Neural-network predictions for known or invented materials.

1. ZnAl2S4 [R32], (10-10) surface, from the bulk band edges: ML-DFT-r2SCAN E_vac − E_VBM 6.71 eV
2. (011̄2)-oriented rhombohedral F4 O4 Se1 Zn3 surface [R32, rhombohedral], from the bulk band edges: ML-r2SCAN+rVV10 E_vac − E_VBM 8.31 eV